Machine-learning estimates, not calculations

Q: What does ML-HSE06 give for a nearest-neighbor pair of a nitrogen atom at an interstitial site and substitutional hafnium on the lanthanum sublattice in hexagonal La2O3 (P-3m1) (remark: shallow levels aren't counted)?
A: The +2/0 thermodynamic level (from VBM) is 2.45 eV.

Q: What does estimated HSE06 give for the N interstitial immediately neighbouring an extra N atom between lattice sites in monoclinic HfO2 (remark: shallow levels aren't counted)?
A: The ε(0/-2) − E_V is 3.18 eV.

Task: estimate the ML-estimated HSE06 result for a nearest-neighbor pair of a magnesium atom occupying a boron site and lithium on the boron site in cubic BN (remark: shallow levels aren't counted).
Answer: transition level above valence band (-1/-2) 2.07 eV

Task: estimate the estimated HSE06 result for a complex of substitutional C on the Zn sublattice and C replacing a Zn atom in B4 ZnO (remark: shallow levels aren't counted).
Answer: ε(+1/0) above the valence band maximum 2.29 eV

Task: estimate the ML-HSE06 result for the La-on-Zr substitution immediately neighbouring a single Sn atom replacing Zr in monoclinic ZrO2 (remark: shallow levels aren't counted).
Answer: 0/-1 ionization level above the VBM 0.93 eV

Q: What does ML-estimated HSE06 give for substitutional As on the Ga site in the first coordination shell of one Cr atom in an interstitial position in ZB GaAs (remark: shallow levels aren't counted)?
A: The E(+1/0) − E_VBM is 0.92 eV.

Q: What does ML-predicted HSE06 give for the nearest-neighbour configuration of a single Mo atom replacing Ga and substitutional B on the Ga site in hexagonal GaN (remark: shallow levels aren't counted)?
A: The transition level above valence band (+2/+1) is 1.56 eV.

Task: estimate the surrogate HSE06 result for a complex of sodium in place of one silicon atom and titanium replacing a silicon atom in zinc-blende SiC (remark: shallow levels aren't counted).
Answer: transition level above valence band (-1/-2) 1.29 eV

Task: estimate the ML-estimated HSE06 result for a single Ge atom replacing Si and one Mn atom in place of a host Si atom side by side in β-Si3N4 (P63/m) (remark: shallow levels aren't counted).
Answer: location of ε(0/-1) above the valence band edge 2.1 eV

Q: What does surrogate HSE06 give for the Fe_Al-Se_N complex in wurtzite AlN (remark: shallow levels aren't counted)?
A: The transition level for +2/+1 relative to the VBM is 0.15 eV.

Q: What does ML-predicted HSE06 give for the Ta_Hf-Ti_Hf pair in HfZrO4 (Pc) (an ordered alloy) (remark: shallow levels aren't counted)?
A: The transition level above valence band (-1/-2) is 5.12 eV.

Task: estimate the surrogate HSE06 result for the 1NN complex of the Al-on-Ge substitution with the Si_Ge substitutional defect in alpha-quartz GeO2 (P3121) (remark: shallow levels aren't counted).
Answer: ε(+1/0) referenced to the valence band edge 0.58 eV

Q: What does ML-HSE06 give for a complex of the S vacancy and a Li interstitial in zinc-blende ZnS (remark: shallow levels aren't counted)?
A: The +3/+1 level relative to the VBM is 0.92 eV.

Q: What does surrogate HSE06 give for Sr at a site normally held by Al and I substituting for O side by side in α-Al2O3 (remark: shallow levels aren't counted)?
A: The transition level above valence band (0/-2) is 7.64 eV.

Task: estimate the ML-estimated HSE06 result for a vacant Si site directly beside one As atom in place of a host O atom in α-quartz SiO2 (remark: shallow levels aren't counted).
Answer: location of ε(+2/+1) above the valence band edge 1.72 eV

Task: estimate the ML-estimated HSE06 result for Lu occupying one Ga site adjacent to the Si_O substitutional defect in β-Ga2O3 (remark: shallow levels aren't counted).
Answer: +4/+2 level relative to the VBM 2.13 eV

Q: What does ML-predicted HSE06 give for the B_In-Mn_In complex in bixbyite In2O3 (remark: shallow levels aren't counted)?
A: The energy of the +2/+1 transition above the valence band top is 0.74 eV.

Q: What does ML-HSE06 give for one Be atom in an interstitial position directly beside the Mn_i defect in zircon-type HfSiO4 (remark: shallow levels aren't counted)?
A: The ε(0/-1) above the valence band maximum is 5.83 eV.

Task: estimate the surrogate HSE06 result for the nearest-neighbour pair of Ga on the Sn sublattice and the Be_Sn substitutional defect in rutile SnO2 (remark: shallow levels aren't counted).
Answer: transition level above valence band (-1/-2) 1.68 eV

Task: estimate the surrogate HSE06 result for the C_O-Ti_Mg pair in rock-salt MgO (remark: shallow levels aren't counted).
Answer: ε(+1/0) above the valence band maximum 2.86 eV

Q: What does ML-predicted HSE06 give for the nearest-neighbour configuration of the N-on-C substitution and Cr at an interstitial site in diamond (C) (remark: shallow levels aren't counted)?
A: The 0/-1 level relative to the VBM is 4.7 eV.

Task: estimate the ML-predicted HSE06 result for the Hf_Ti-Sr_Ti complex in anatase TiO2 (remark: shallow levels aren't counted).
Answer: transition level above valence band (+1/0) 0.86 eV

Q: What does ML-HSE06 give for Sn at a site normally held by W as a nearest neighbour of a single S vacancy in bulk 2H-WS2 (remark: shallow levels aren't counted)?
A: The energy of the -1/-2 transition above the valence band top is 0.7 eV.

Task: estimate the ML-predicted HSE06 result for F on O's site next to Ni on Y's site in cubic Y2O3 (Ia-3) (remark: shallow levels aren't counted).
Answer: -2/-3 level, VBM-referenced 5.57 eV

Task: estimate the estimated HSE06 result for a complex of zinc at an indium site and a carbon interstitial in zinc-blende InP (remark: shallow levels aren't counted).
Answer: ε(0/-1) − E_V 1.1 eV

Task: estimate the estimated HSE06 result for Ca on In's site next to Sn on In's site in crystalline InGaZnO4, with Ga and Zn ordered in rows (remark: shallow levels aren't counted).
Answer: location of ε(+1/0) above the valence band edge 0.14 eV

Q: What does ML-predicted HSE06 give for Be in place of one Mo atom next to Cl on the S site in 2H-MoS2 (P63/mmc) (remark: shallow levels aren't counted)?
A: The transition level above valence band (0/-1) is 0.16 eV.

Task: estimate the ML-HSE06 result for a nearest-neighbor pair of Mo at an Al site and a C_As substitution in zinc-blende AlAs (F-43m) (remark: shallow levels aren't counted).
Answer: 0/-1 level, VBM-referenced 1.62 eV

Task: estimate the ML-predicted HSE06 result for the B_Ge substitutional defect immediately neighbouring an extra Cr atom between lattice sites in diamond-cubic Ge (Fd-3m) (remark: shallow levels aren't counted).
Answer: +1/0 ionization level above the VBM 0.31 eV

Task: estimate the estimated HSE06 result for the F_P-W_Ga pair in zinc-blende GaP (F-43m) (remark: shallow levels aren't counted).
Answer: transition level above valence band (0/-1) 1.67 eV